| Compound | Symmetry | Case | Method | Remark | Result |
|---|---|---|---|---|---|
| InFeO3 | P63/mmc | (11-20) surface | ML-BEEF-vdW, on RPBE's structures | - | adsorption energy ΔE_H calculated with the BEEF-vdW functional -0.84 eV |
| TiRh4P2 | P42/mnm | - | ML-r²SCAN | - | E_form -0.79 eV per atom |
| GeVO(PO4) | P-1 | - | ML-r2SCAN+U | without LO-TO splitting | highest Γ-point phonon frequency 1114 1/cm |
| Cd4GeAs4 | P-43m | (111) surface | ML-r²SCAN | - | surface energy per unit area 0.47 J m-2 |
| Sr3CaSi2 | Ibam | Sr on Ca's site, in the growth that favours it most | ML-r2SCAN with HSE06 band edges | further charges may be stable | E_form (EF at midgap) 0.01 eV |
| Rb2HgO2(001) deposited on MgGeAs2(110), coincidence cell 2 | - | - | ML-r2SCAN+rVV10 with HSE06 band edges | - | valence band offset Ev(Rb2HgO2) − Ev(MgGeAs2) 0.39 eV |
| β-Al1.25Ga0.75O3/β-Al0.5In0.5GaO3 on β-Al1.5In0.25Ga0.25O3(−201) | - | - | an ML model of a dielectric-dependent hybrid + SOC | this method failed a lab check | conduction band offset Ec(β-Al0.5In0.5GaO3) − Ec(β-Al1.25Ga0.75O3) -1.03 eV |
| phosphorus | R-3m | isolated Fe impurity | ML-r2SCAN+rVV10 | - | solution energy E_sol (elemental solute reference) 0.78 eV |
| K4Sr(CN2)3(100) surface | Im-3m | - | ML-r2SCAN+rVV10 | - | valence band maximum below the vacuum level 2.85 eV |
| Ca2Y2Ge2O | I4/mmm | - | ML-r²SCAN | - | ωp 1.11 eV |
| niobium disilicide(010) surface | Cmcm | - | ML-r2SCAN+rVV10 | - | work function 4.32 eV |
| ZrOsAl | Amm2 | neutral Os vacancy defect (VOs), Os-rich growth conditions | ML-r²SCAN | - | energy of formation 2.30 eV |
| In3AlO6 | R-3 | interstitial Mg (Mg_i) | an ML model of the study of a defect (r2SCAN, against HSE06's band edges) | further charges may be stable | formation energy of the defect with the Fermi level at mid-gap, under growth conditions that favour it 0.50 eV |
| In0.1875Ga0.8125As0.5P0.5/Ge0.6875Si0.3125 heterojunction, (110) orientation, at the in-plane lattice constant of Ge | - | - | ML-HSE06 + SOC | this method failed a lab check | valence band offset Ev(In0.1875Ga0.8125As0.5P0.5) − Ev(Si0.3125Ge0.6875) -0.55 eV |
| Sc6SnGe2S3 | C2/m | - | ML-r²SCAN | - | estimated band gap 0.00 eV |
| ZnGaSiN3 | P21 | - | ML-HSE06 | - | E_form -0.77 eV per atom |
| TaAs2(20-1) grown on CuAlS2(110) | - | - | ML-r2SCAN+rVV10 | this method failed a lab check | work per unit area to separate the interface into two free surfaces 0.75 J m-2 |
| LaSi on ZnO(000-1) | - | - | ML-r2SCAN with HSE06 band edges | this method failed a lab check | Schottky barrier Φn -0.07 eV |
| SbAsO3 | P21/c | interstitial H (H_i) | ML-DD-RSH-CAM | further charges may be stable | ε(0/−) − Ev 3.97 eV |
| K2CsBi | Fm-3m | - | ML-r²SCAN | - | E_form -0.53 eV per atom |
| Ga0.8125Al0.1875As/Ga0.1875In0.8125P heterojunction, (110) orientation, at the in-plane lattice constant of In0.482Al0.518As | - | - | ML-HSE06 + SOC | this method failed a lab check | conduction band offset Ec(In0.8125Ga0.1875P) − Ec(Al0.1875Ga0.8125As) 0.09 eV |
| a-Sn30Ge36Te34 | - | - | ML-r2SCAN+rVV10 | a learned potential made the glass | Young modulus 36.8 GPa |
| magnesium germanium phosphide | I-42d | Mg on the Ge site (MgGe), at the allowed chemical potentials that minimize its formation energy | ML-r2SCAN with HSE06 band edges | further charges may be stable | E_form (EF at midgap) 1.76 eV |
| Mg3Co2Si | Fd-3m | - | ML-r²SCAN | - | estimated band gap 0.00 eV |
| KSmS2 | R-3m | S vacancy defect (VS), at the allowed chemical potentials that minimize its formation energy | ML-r2SCAN+rVV10 with HSE06 band edges | further charges may be stable | E_form (EF at midgap) -0.30 eV |
| ZnAl2O4(110) deposited on MoSe2(0001) | - | - | ML-r2SCAN+rVV10 with HSE06 band edges | - | valence band offset Ev(ZnAl2O4) − Ev(MoSe2) -2.76 eV |
| Lu3Mg2V3Zn2 | Pmma | - | ML-r²SCAN | - | E_form -0.11 eV per atom |
| La2Te(001) surface | I4/mmm | - | ML-r2SCAN+rVV10 | - | work function 2.31 eV |
| Na6Sr3InHg6 | P-42m | - | ML-r²SCAN | - | estimated band gap 0.00 eV |
| MgSe | P63mc | F on Se's site | ML-HSE06 | further charges may be stable | ε(+/0) − Ev 3.01 eV |
| Mg2Ti2Sn5Ge3Sb | Cmmm | (001) surface | ML-r²SCAN | - | work function 4.41 eV |
| LaMg2 | P6/mmm | - | ML-r2SCAN+rVV10 | - | average linear thermal expansion coefficient at room temperature 15.2 ppm/K |